Crystal & Space group & Case & Theory & Remark & (+/0) defect level above the top of the valence band [eV] \\
\hline
rhombohedral AlCuP$_2$Se$_6$ & R3 & Se-site F (F$_{Se}$) & ML-r²SCAN+rVV10 with HSE06 band edges & further charges may be stable & 0.6 \\